Approximate values: calculated results with some random noise added.

The short answer is that the approximate DFT-HSE06 binding energy of the complex for neutral pair from neutral constituents (isolated defects minus complex) for the Nb$_{\mathrm{Mo}}$–Se$_{\mathrm{S}}$ pair in 2H-MoS$_{2}$ is 0.20 eV.
The approximate DFT-HSE06 functional places the binding energy of the complex for neutral pair from neutral constituents (isolated defects minus complex) for a vacancy of O next to a vacancy of Si in α-quartz SiO2 (P3221) at about 5.1 eV.
What does approximate DFT-HSE06 give for the binding energy of the complex for neutral pair from neutral constituents (isolated defects minus complex) of the S$_{\mathrm{As}}$–Sn$_{\mathrm{In}}$ pair in CuAu-type InGaAs$_{2}$ (ordered arrangement of the alloy atoms)? -0.99 eV.
The value we adopt for the approximate DFT-HSE06 binding energy of the complex for neutral pair from neutral constituents (isolated defects minus complex) of the Al$_{\mathrm{Si}}$–O$_{\mathrm{i}}$ pair in Si is 0.0 eV.
The predicted binding energy of the complex for neutral pair from neutral constituents (isolated defects minus complex) for Mg on Ga's site next to interstitial Ga in wurtzite GaN (P63mc) (remark: Mg_Ga–Ga_i(+2) has rearranged away from the named sites), using approximate DFT-HSE06, is about 4.09 eV.
In the approximate DFT-HSE06 description of the As$_{\mathrm{Ga}}$–B$_{\mathrm{Ga}}$ pair in GaAs, the binding energy of the complex for neutral pair from neutral constituents (isolated defects minus complex) is -0.01 eV.
Approximate DFT-HSE06 predicts the binding energy of the complex for neutral pair from neutral constituents (isolated defects minus complex) for the C$_{\mathrm{Si}}$–C$_{\mathrm{Si}}$ pair in zincblende SiGe (ordered arrangement of the alloy atoms) (remark: C_Si–C_Si can rearrange into a lower defect; C_Si(0) can rearrange into a lower defect) to be about -0.57 eV.
